ML-r2SCAN predicts that the AgCoO3(210) surface (space group Pm-3m, No. 221) has an electron work function of 6.04 eV.

ML-HSE06 with spin–orbit coupling predicts that the interface of In0.3125Ga0.6875As0.3125Sb0.6875 with Al0.625Ga0.375As0.75Sb0.25 on InAs0.1875P0.8125(110) (remark: this method failed a lab check) has an electron barrier from In0.3125Ga0.6875As0.3125Sb0.6875 into Al0.625Ga0.375As0.75Sb0.25 of 0.25 eV.

ML-r2SCAN gives Va(Fe) (q = 0) in Ti9InFe7Ir16 (space group I422, No. 97) (Fe-rich growth conditions) an energy of formation of 1.10 eV.

ML-r2SCAN+rVV10 predicts that CuPdF5 (space group C2/c) has a formation energy per atom of -1.56 eV atom⁻¹.

ML-r2SCAN predicts that Hf3N2 (space group R-3m, No. 166) has an electrical resistivity at 300 K of 30.4 μΩ cm.

ML-HSE06, on the structure from r2SCANh gives CeThTi6O16 (space group Cm, No. 8) a HSE06 electronic dielectric constant of 5.14.

ML-PBEsol predicts that Ti15Si2Ge3Pt5 (space group I-43m, No. 217) has a shear modulus of 69 GPa.

ML-r2SCAN gives YGa3O6 (space group Pbca, No. 61) (remark: without LO-TO splitting) a top zone-centre optical mode of 784 cm⁻¹.

ML-r2SCAN+rVV10 predicts that NaGaSb4 (space group Pnma, No. 62) has a me* of 0.209 m₀.

ML-r2SCAN+rVV10 gives Ba2MnTe3 (space group Cmcm) a me* of 0.52 m₀.

ML-r2SCAN gives amorphous Zr75Ti14Ta11 oxide (remark: a learned potential made the glass) a DC dielectric constant of 24.0.

ML-RPBE gives the Ag2Ni3Ge5(010) surface (space group Ibam, No. 72) an Ead of H using RPBE of 0.19 eV.

ML-HSE06 gives Er2O2(SiN2) (space group P-3m1, No. 164) an electronic part of the relative permittivity (εel) of 4.36.

ML-r2SCAN+rVV10 gives Pu3UPa2Te4Se8 (space group P4/mmm, No. 123) a shear modulus of 29.2 GPa.

ML-HSE06 predicts that the Zn2FeSc3O8(01-12) surface (space group R-3m, No. 166) (from the bulk band edges) has an ionization potential (IP) of 6.54 eV.

ML-r2SCAN gives NiPd2Pt5 (space group I4/mmm) a shear modulus of 76 GPa.